# Approximate values from a learned model for real and hypothetical materials

compound, theory, remark, work of separation [J/m²]
Na(110) on SiO2(001) (α-cristobalite type), ML-r2SCAN+rVV10, this method failed a lab check, 1.71
Mo(110) on O-ended PtCoO2(0001) (delafossite structure), ML-r2SCAN+rVV10, this method failed a lab check, 4.52
Ru(0001) on sinoite-structured Si2N2O(010), ML-r2SCAN+rVV10, this method failed a lab check, 2.50
Sb(0001) on tugarinovite-structured MoO2(100), ML-r2SCAN+rVV10, this method failed a lab check, 0.50
Bi(0001) on olivine-structured BeAl2O4(101), ML-r2SCAN+rVV10, this method failed a lab check, 0.38
Pd(001) on Ta-ended ε-Fe2N-structured Ta2N(0001), ML-r2SCAN+rVV10, this method failed a lab check, 5.81
Cd(0001) on bixbyite-structured Sc2O3(110), ML-r2SCAN+rVV10, this method failed a lab check, 0.69
Na(110) on rock salt-structured HfC(001), ML-r2SCAN+rVV10, this method failed a lab check, 0.93
W(110) on SrO(001) (rock salt structure), ML-r2SCAN+rVV10, this method failed a lab check, 1.19
Bi(0001) on ZrO2(001) (tetragonal zirconia type), ML-r2SCAN+rVV10, this method failed a lab check, 0.35
Sb(0001) on MnP-structured IrSi(011), ML-r2SCAN+rVV10, this method failed a lab check, 1.11
Pb(001) on GeO2(0001) (quartz type), ML-r2SCAN+rVV10, this method failed a lab check, 0.29
In(101) on Al2O3(100) (β-gallia type), ML-r2SCAN+rVV10, this method failed a lab check, 0.36
La(111) on Mo-ended tungsten carbide-structured MoC(0001), ML-r2SCAN+rVV10, this method failed a lab check, 2.90
AgMg(110) on monazite-structured LaPO4(001), ML-r2SCAN+rVV10, this method failed a lab check, 0.80
K(110) on zircon-structured ZrSiO4(100), ML-r2SCAN+rVV10, this method failed a lab check, 0.58
RuAl(110) on Si-ended A15-structured V3Si(111), ML-r2SCAN+rVV10, this method failed a lab check, 4.14
Pt(001) on MnP-structured NiSi(111), ML-r2SCAN+rVV10, this method failed a lab check, 4.49
Sb(0001) on lithiophosphate-structured Li3PO4(110), ML-r2SCAN+rVV10, this method failed a lab check, 0.21
Cd(0001) on molybdenum disilicide-structured MoSi2(001), ML-r2SCAN+rVV10, this method failed a lab check, 1.48
Ir(001) on rock salt-structured NbN(110), ML-r2SCAN+rVV10, this method failed a lab check, 4.62
Pd(001) on wurtzite-structured GaN(11−20), ML-r2SCAN+rVV10, this method failed a lab check, 2.29
Pd(001) on B-ended VB2(0001) (aluminium diboride structure), ML-r2SCAN+rVV10, this method failed a lab check, 4.21
Ag(111) on aluminium diboride-structured ScB2(10−11), ML-r2SCAN+rVV10, this method failed a lab check, 2.16